Zr<sub>4</sub>AlSn<sub>3</sub> in Pmm2 | ML-DFT (r2SCAN) | bulk modulus: 109 GPa
a-GeO<sub>0.8</sub>N<sub>0.8</sub>/single-layer WSe<sub>2</sub> | ML-r²SCAN with hybrid band edges (remark: a learned potential made the glass; this method failed a lab check) | electron barrier: -0.25 eV
SrIr<sub>2</sub>Sb<sub>2</sub> in C2/m | ML-DFT (r2SCAN) | predicted band gap: 0.00 eV
Sn<sub>2</sub>P<sub>2</sub>Se<sub>6</sub> in P2<sub>1</sub>/c, N<sub>Se</sub> | ML-hybrid DFT (HSE06) (remark: further charges may be stable) | transition level above valence band (0/-1): 0.06 eV
Hf in Ag at 900 K | ML-DFT (r2SCAN) | free energy of segregation to grain boundaries: -0.08 eV
AlCoSi<sub>4</sub> in C2, silicon vacancy diffusion, path: the easiest | ML-r²SCAN on a learned potential's paths | migration barrier: 0.50 eV
SrMgZn in P-62m | ML-DFT (r2SCAN) | predicted band gap: 0.00 eV
AgBiO<sub>2</sub>(21-30) slab in P6<sub>3</sub>/mmc, from the bulk band edges | ML-hybrid DFT (HSE06) | ionization potential: 5.10 eV
single-layer MoSi<sub>2</sub>N<sub>4</sub> on a VN(100) electrode | ML-r²SCAN+rVV10 | unrelaxed work of separation: 0.44 J/m²
CuCdGaS<sub>3</sub>(11-2) slab in Cm | ML-r²SCAN+rVV10 | surface energy: 0.64 J/m²
AgSnTeSe in R-3m | ML-r²SCAN+rVV10 | predicted band gap: 0.00 eV
ZrSi<sub>2</sub>(010)/RbCaF<sub>3</sub>(110) | ML-r²SCAN+rVV10 with HSE06 band edges (remark: this method failed a lab check) | electron barrier: 1.69 eV
Rh<sub>2</sub>Al<sub>9</sub>(111) slab in P2<sub>1</sub>/c | ML-DFT (r2SCAN) | work function: 4.22 eV
Be(10-10)/Sr<sub>3</sub>Ti<sub>2</sub>O<sub>7</sub>(001) | ML-r²SCAN+rVV10 with HSE06 band edges (remark: this method failed a lab check) | electron barrier: 0.19 eV
LaAsSe3 in Pna21, Se on As's site | ML-hybrid DFT (HSE06) (remark: further charges may be stable) | transition level above valence band (0/-1): 0.50 eV
a-Al<sub>0.54</sub>Y<sub>0.28</sub>Mg<sub>0.18</sub>O<sub>0.87</sub>N<sub>0.36</sub> | an ML model of a learned potential | density: 3.72 g/cm³
CsKCoI4 in P21/m | ML-hybrid DFT (HSE06) | predicted band gap: 3.45 eV
Al<sub>0.5</sub>Ga<sub>0.5</sub>N/In<sub>0.25</sub>Al<sub>0.625</sub>Ga<sub>0.125</sub>N heterojunction, (0001) orientation, at the in-plane lattice constant of GaN | ML-HSE06 + SOC (remark: this method failed a lab check) | electron barrier from the first layer into the second: -0.61 eV
HfZrO<sub>4</sub> in P-1, H<sub>i</sub> | ML-DD-RSH-CAM (remark: further charges may be stable) | transition level above valence band (+1/0): 5.08 eV
Au(001) on AlF<sub>3</sub>(11−20) (rhombohedral trifluoride structure) | ML-r²SCAN+rVV10 with HSE06 band edges | electron barrier: 1.99 eV
Mn<sub>2</sub>Mo<sub>2</sub>P<sub>6</sub>S<sub>13</sub>O<sub>10</sub> in I4<sub>1</sub>/a | ML-r²SCAN+U | hole mass: 15.3 m_e
Rb<sub>3</sub>Al<sub>5</sub>As<sub>6</sub>Se<sub>2</sub>S<sub>16</sub> in I4<sub>1</sub>md | ML-r²SCAN+rVV10 | bulk modulus: 21.5 GPa
SrSc<sub>2</sub>O<sub>4</sub> in Fd-3m, V<sub>Sc</sub><sup>0</sup>, Sc-rich chemical potentials | ML-DFT (r2SCAN) | formation energy: 13.09 eV
In<sub>0.0625</sub>Al<sub>0.6875</sub>Ga<sub>0.25</sub>N/In<sub>0.125</sub>Al<sub>0.875</sub>N heterojunction, (0001) orientation, at the in-plane lattice constant of ZnO | ML-HSE06 + SOC (remark: this method failed a lab check) | electron barrier from the first layer into the second: 0.06 eV
K<sub>3</sub>Rb<sub>6</sub>NaCu<sub>2</sub>O<sub>6</sub> in P2<sub>1</sub> | ML-r²SCAN+U and HSE06 | static dielectric constant: 9.3
Sr<sub>7</sub>MnTaW<sub>7</sub>O<sub>32</sub> in P1 | ML-hybrid DFT (HSE06) | predicted band gap: 3.14 eV
Tl3Y2PuTe6 in C2/m | ML-r²SCAN+rVV10 | formation energy: -1.18 eV per atom
Ni4RuAl5 in P4/mmm, (110) surface | ML-DFT (r2SCAN) | work function: 4.88 eV
Zn0.0625Cd0.9375Se/Zn0.3125Mg0.6875Te on CdTe(001) | ML-HSE06 + SOC (remark: this method failed a lab check) | electron barrier from the first layer into the second: 1.42 eV
film of SiC(100) [F-43m] on NbAu<sub>2</sub>(11-20) | ML-r²SCAN+rVV10 (remark: this method failed a lab check) | work of separation: 4.21 J/m²
TiTa<sub>3</sub>Pt<sub>4</sub>Al<sub>3</sub>Sn in P-43m | ML-DFT (r2SCAN) | electronic permittivity: 18.9
W3S2 in I4/mmm | ML-vdW-DF3-opt2 | formation energy: -0.26 eV per atom